Formula, Space group, System, Method, Remark, (1+/0) CTL above the VBM [eV]
ZnGa2O4, Imma, F on O's site, ML-r2SCAN with HSE06 band edges, further charges may be stable, 3.4
CaMg3SiN4, I41/a, O on N's site, ML-HSE06 hybrid DFT, further charges may be stable, 3.5
O24 P6 Sr1 Zr4, R3̄, nitrogen incorporated on the oxygen sublattice (N_O), ML-HSE06 hybrid DFT, further charges may be stable, 1.5
Hg1 Mg2 Se5 Zn2, I4̄m2, barium incorporated on the mercury sublattice (Ba_Hg), ML-HSE06 hybrid DFT, further charges may be stable, 0.1
Ba2InFeO5, Imma, K on Ba's site, ML-DD-RSH-CAM, further charges may be stable, 0.4
Cu6 In2 Lu3 O12 Sc1, P2₁, zinc incorporated on the copper sublattice (Zn_Cu), ML-HSE06 hybrid DFT, further charges may be stable, 2.2
H2 Li2 Mg1 N2, P3m1, nitrogen interstitial (Nᵢ), ML-r2SCAN with HSE06 band edges, further charges may be stable, 1.3
S2 Sn1, P3̄m1, carbon incorporated on the tin sublattice (C_Sn), ML-r2SCAN+rVV10 with HSE06 band edges, further charges may be stable, 0.5
InGa3As4, P-43m, Si on Ga's site, ML-DD-RSH-CAM, further charges may be stable, 1.1
AgAlO2, R-3m, Si on Al's site, ML-r2SCAN with HSE06 band edges, further charges may be stable, 2.7
In3GaAs4, P-43m, As vacancy, ML-r2SCAN+rVV10 with HSE06 band edges, further charges may be stable, 0.6
Ge3 Mg4 O18 Sr2 Ti3, P2₁/c, oxygen vacancy defect (Vac_O), ML-HSE06 hybrid DFT, further charges may be stable, 3.9
In1 O3 Y1, P6₃cm, nitrogen incorporated on the oxygen sublattice (N_O), ML-r2SCAN with HSE06 band edges, further charges may be stable, 1.4
Mg1 Mo1 O4, P2/c, cobalt incorporated on the magnesium sublattice (Co_Mg), ML-r2SCAN with HSE06 band edges, further charges may be stable, 1.8
F7 K2 Tl1 Zn2, I4/mmm, selenium incorporated on the fluorine sublattice (Se_F), ML-HSE06 hybrid DFT, further charges may be stable, 1.8
Hg1 Mg2 Se3, Cc, thulium incorporated on the mercury sublattice (Tm_Hg), ML-HSE06 hybrid DFT, further charges may be stable; 4f levels left out, 2.2
Cs2UO2(P2O7), Pmmn, Ba on Cs's site, ML-r2SCAN with HSE06 band edges, further charges may be stable, 3.1
Ag2 Al1 In1 O4, P3̄m1, hydrogen at an interstitial site (Hᵢ), ML-r2SCAN with HSE06 band edges, further charges may be stable, 2.0
TiSnO3, P21/m, Ta on Ti's site, ML-DD-RSH-CAM, further charges may be stable, 2.7
Ba2 Hf7 O16, R3̄, niobium incorporated on the hafnium sublattice (Nb_Hf), ML-DD-RSH-CAM, further charges may be stable, 4.7
F1 Mo1 Nb1 O5, Pm, cobalt incorporated on the molybdenum sublattice (Co_Mo), ML-r2SCAN with HSE06 band edges, further charges may be stable, 1.0
As2 Sr1, I4₁22, sulfur incorporated on the arsenic sublattice (S_As), ML-r2SCAN+rVV10 with HSE06 band edges, further charges may be stable, 0.8
Ge3 O8 Sn1, Immm, europium incorporated on the tin sublattice (Eu_Sn), ML-HSE06 hybrid DFT, further charges may be stable, 0.4
I1 Nd3 O7, C222₁, oxygen vacancy defect (Vac_O), ML-HSE06 hybrid DFT, further charges may be stable; 4f levels left out, 1.5